Q: What does ML-r2SCAN+U+rVV10 shifted to the HSE06 gap give for Te2NiCl6 in C2/m, monoclinic?
A: The E_onset (direct absorption, α = 10/μm) is 3.3 eV.

Q: What does ML-r2SCAN+rVV10 shifted to the HSE06 gap give for KAc2AsTe2 in P-3m1, trigonal?
A: The E_onset (direct absorption, α = 10/μm) is 2.3 eV.

Task: estimate the ML-r2SCAN shifted to the HSE06 gap result for Rb2PbUO6 in R3, rhombohedral.
Answer: E_onset (direct absorption, α = 10/μm) 3.4 eV

Task: estimate the ML-r2SCAN+U+rVV10 shifted to the HSE06 gap result for Co(BH3)2Cl2 in R-3m, rhombohedral.
Answer: E_onset (direct absorption, α = 10/μm) 5.5 eV

Q: What does ML-r2SCAN shifted to the HSE06 gap give for NaLiMgS2 in P3m1, trigonal?
A: The E_onset (direct absorption, α = 10/μm) is 5.1 eV.

Task: estimate the ML-r2SCAN+rVV10 shifted to the HSE06 gap result for TlAg2Ge2F7 in Imm2, orthorhombic.
Answer: E_onset (direct absorption, α = 10/μm) 4.5 eV

Task: estimate the ML-r2SCAN shifted to the HSE06 gap result for Ca2GdHf7In3O22 in R-3, rhombohedral.
Answer: E_onset (direct absorption, α = 10/μm) 6.4 eV

Q: What does ML-r2SCAN shifted to the HSE06 gap give for ZrF4 in P-1?
A: The E_onset (direct absorption, α = 10/μm) is 8.4 eV.